| formula | space group | functional | cohesion energy [eV atom⁻¹] |
|---|---|---|---|
| Ca₂Rh₅As₄ | Fmmm | ML-DFT-r2SCAN | 4.67 |